Estimates, from a fitted model

ML-estimated band gap [eV]
InAs0.27P0.73 is 1.12
MnS0.6Te1.4 is 0.88
Ca2H2Se2O7 is 4.97
Tb6Ge3B2H14O6 is 3.39
Tb2CaIrO6 is 0.73
In1.6Al0.4CuS3.5 is 1.63
CeTa2Tl2S7 is 1.03
Bi2Se2.7S0.3 is 0.42
Bi2H42C18N3Cl9 is 2.91
P21/c Ba0.18Sr2.82Sc2P4O16 is 5.92
Fd-3m Yb2S2O7 is 3.34
Na0.39Cu0.61In5S8 is 1.76
Bi8.9Sb0.1S6O7.5 is 1.38
MgTaNO2 is 2.95
Y2HgS4 is 1.96
KSm(GeO3)2 is 4.63
CdGa2S3.98Se0.02 is 3.44
P2/c CdH16C6N12Br6 is 3.82
Ta0.5Hf0.23N0.77O1.5 is 2.82
Y4Ti3O12 is 3.79
Ba3La2.82Bi0.18Cu6O14 is 1.70
Rb0.05Cs0.95Br2F is 2.80
Sb2CO3NF11 is 4.91
In0.13Ga0.9As0.87P0.1 is 1.38
YbAl3Pb2O8 is 3.95
SmAs4HO12 is 4.74
KCeGeS4 is 2.57
Cu2TiO3F2 is 2.53
PtBr2 is 1.87
Cs3Sb2I6.3Cl2.7 is 2.16
Sb2PbS6 is 1.46
K3Nd3Sb2Te9 is 0.95